Machine-learning estimates, not calculations

- diamond (C), defect pair of substitutional germanium and interstitial lithium (Ge_{C}–Li_{i}): ML-estimated HSE06 E_bind (isolated defects minus complex) for Ge_{C}^{0} + Li_{i}^{0} → (Ge_{C}–Li_{i})^{0} 0.67 eV
- 4H-SiC (space group P63mc), Cl on C's site next to interstitial N: ML-estimated HSE06 (remark: shallow levels aren't counted) (0/1−) CTL above the VBM 2.93 eV
- monoclinic HfO2 (space group P21/c), Ba on Hf's site next to Te on O's site: estimated HSE06 E_bind (isolated defects minus complex) for Ba_{Hf}^{2-} + Te_{O}^{2+} → (Ba_{Hf}–Te_{O})^{0} 2.39 eV
- HfSiO4 (space group I4_1/amd), defect pair of an aluminum-for-silicon substitution and a niobium-for-silicon substitution (Al_{Si}–Nb_{Si}): ML-estimated HSE06 E_bind (isolated defects minus complex) for neutral defects 4.38 eV
- BAs (space group F-43m), Zr migration by the interstitial mechanism, zinc-blende, charge 0: estimated r2SCAN migration barrier 2.71 eV
- 2H-WSe2 (space group P6_3/mmc), defect pair of a phosphorus-for-selenium substitution and a phosphorus-for-selenium substitution (P_{Se}–P_{Se}): estimated HSE06 (remark: shallow levels aren't counted) (0/1−) CTL above the VBM 0.47 eV
- hexagonal BN, defect pair of an arsenic-for-nitrogen substitution and a scandium-for-boron substitution (As_{N}–Sc_{B}): estimated HSE06 (remark: shallow levels aren't counted) (1+/0) CTL above the VBM 1.88 eV
- InGaZnO4 (space group P2/m), defect pair of a sulfur-for-oxygen substitution and a vacancy on the indium sublattice (S_{O}–V_{In}), an ordered alloy: ML-predicted HSE06 (remark: shallow levels aren't counted) (4+/3+) CTL above the VBM 0.58 eV
- beta-Si3N4, defect pair of a phosphorus-for-silicon substitution and a zinc-for-silicon substitution (P_{Si}–Zn_{Si}): estimated HSE06 E_bind (isolated defects minus complex) for P_{Si}^{1-} + Zn_{Si}^{2-} → (P_{Si}–Zn_{Si})^{3-} -0.49 eV
- ZnSe, germanium diffusing interstitially, +2 charge state: ML-estimated r2SCAN migration barrier 0.85 eV
- wurtzite BeO (space group P6_3mc), defect pair of a carbon-for-oxygen substitution and a nitrogen-for-oxygen substitution (C_{O}–N_{O}): ML-estimated HSE06 E_bind (isolated defects minus complex) for C_{O}^{3+} + N_{O}^{0} → (C_{O}–N_{O})^{3+} 3.46 eV
- alpha-SnO (space group P4/nmm), defect pair of a lithium-for-tin substitution and a silicon-for-oxygen substitution (Li_{Sn}–Si_{O}): ML-predicted HSE06 (remark: shallow levels aren't counted) (5+/3+) CTL above the VBM 0.32 eV
- AlN, defect pair of a potassium-for-aluminum substitution and a vacancy on the nitrogen sublattice (K_{Al}–V_{N}): ML-estimated HSE06 E_bind (isolated defects minus complex) for neutral defects 6.32 eV
- ZnO, defect pair of interstitial chlorine and interstitial vanadium: surrogate HSE06 (remark: shallow levels aren't counted) (4+/3+) CTL above the VBM 0.78 eV
- 2H-MoS2, defect pair of a chlorine-for-sulfur substitution and interstitial copper (Cl_{S}–Cu_{i}): surrogate HSE06 (remark: shallow levels aren't counted) (0/1−) CTL above the VBM 1.42 eV
- Si, defect pair of substitutional strontium and interstitial chromium (Sr_{Si}–Cr_{i}): estimated HSE06 E_bind (isolated defects minus complex) for Sr_{Si}^{1+} + Cr_{i}^{1+} → (Sr_{Si}–Cr_{i})^{2+} 0.81 eV
- alpha-Al2O3, defect pair of a magnesium-for-aluminum substitution and interstitial iron (Mg_{Al}–Fe_{i}): ML-predicted HSE06 E_bind (isolated defects minus complex) for neutral defects 5.02 eV
- GaP, defect pair of a niobium-for-gallium substitution and a zirconium-for-gallium substitution (Nb_{Ga}–Zr_{Ga}): ML-estimated HSE06 (remark: shallow levels aren't counted) (0/1−) CTL above the VBM 2.01 eV
- monoclinic ZrO2 (space group P2_1/c), defect pair of an arsenic-for-zirconium substitution and a vacancy on the zirconium sublattice (As_{Zr}–V_{Zr}): estimated HSE06 (remark: shallow levels aren't counted) (1+/0) CTL above the VBM 1.65 eV
- rutile GeO2 (space group P4_2/mnm), defect pair of a nitrogen-for-oxygen substitution and a tungsten-for-germanium substitution (N_{O}–W_{Ge}): ML-estimated HSE06 E_bind (isolated defects minus complex) for neutral defects 2.11 eV
- cubic In2O3, defect pair of a nitrogen-for-oxygen substitution and a titanium-for-indium substitution (N_{O}–Ti_{In}): estimated HSE06 E_bind (isolated defects minus complex) for Fermi level in the middle of the gap -0.02 eV
- monoclinic Ga2O3, defect pair of an aluminum-for-gallium substitution and a selenium-for-oxygen substitution (Al_{Ga}–Se_{O}): ML-HSE06 (remark: shallow levels aren't counted) (4+/2+) CTL above the VBM 0.73 eV
- A-type La2O3, defect pair of an arsenic-for-lanthanum substitution and a calcium-for-lanthanum substitution (As_{La}–Ca_{La}): ML-estimated HSE06 E_bind (isolated defects minus complex) for As_{La}^{2+} + Ca_{La}^{0} → (As_{La}–Ca_{La})^{2+} 0.5 eV
- cassiterite (SnO2), defect pair of a calcium-for-tin substitution and a nickel-for-tin substitution (Ca_{Sn}–Ni_{Sn}): ML-estimated HSE06 E_bind (isolated defects minus complex) for Fermi level at the valence band maximum 0.85 eV